Neural-network predictions for real and hypothetical materials

| crystal | case | method | work function [eV] |
|---|---|---|---|
| rock-salt CeO | (100) slab | ML-PBEsol | 2.2 |